# Output of a DFT surrogate for real and hypothetical materials

amorphous Cu53Zr28P19 by ML-DFT (r2SCAN) (remark: a learned potential made the glass) => formation energy per atom (E_form) -0.44 eV/atom
a-Ge₂₀As₃₂Sb₁₁Se₃₇ by ML-r2SCAN+rVV10 (remark: a learned potential made the glass) => formation energy per atom (E_form) -0.05 eV/atom
a-Hf₀.₄₆Ge₀.₃₃Si₀.₂₁O₁.₅₀₅N₀.₃₃ by ML-r2SCAN+rVV10 (remark: a learned potential made the glass) => formation energy per atom (E_form) -2.56 eV/atom
a-Lu₈Ge₂₆Sb₉Te₅₇ by ML-r2SCAN+rVV10 (remark: a learned potential made the glass) => formation energy per atom (E_form) -0.11 eV/atom
amorphous Nb61H39 at 2.292 g/cm³ by ML-r2SCAN+rVV10 (remark: a learned potential made the glass) => formation energy per atom (E_form) -0.03 eV/atom
amorphous Si45Ca27B16Y12 oxynitride with 48% N by ML-r2SCAN+rVV10 (remark: a learned potential made the glass) => formation energy per atom (E_form) -2.24 eV/atom
a-Ga₃₂Sb₂Se₆₆ by ML-r2SCAN+rVV10 (remark: a learned potential made the glass) => formation energy per atom (E_form) -0.46 eV/atom
a-Zn₄₃Te₃₇Se₂₀ by ML-r2SCAN+rVV10 (remark: a learned potential made the glass) => formation energy per atom (E_form) -0.44 eV/atom